Output of a DFT surrogate for known or invented materials (not calculations).

| compound | space group | method | hole effective mass in the ab plane [m_e] |
|---|---|---|---|
| tetragonal Tl5AcCl8 | I-4 | ML-r²SCAN+rVV10 | 2.04 |
| rhombohedral CrTl3N3H6S6 | R-3 | ML-r²SCAN+rVV10 | 3.3 |
| rhombohedral Na2TlAlF6 | R-3 | ML-r²SCAN+rVV10 | 3.1 |
| Cs3KMg2Cl8 | P-3m1 | ML-r²SCAN+rVV10 | 7.0 |
| trigonal AgScSe2 | P-3m1 | ML-r²SCAN | 0.38 |
| rhombohedral Mg2TiSiO6 | R3 | ML-r²SCAN | 2.90 |
| tetragonal Ra8Na3Cu3Si2P10 | P42/nmc | ML-r²SCAN | 1.10 |
| trigonal SrFeSbO6 | P-31c | ML-r²SCAN+U | 6.3 |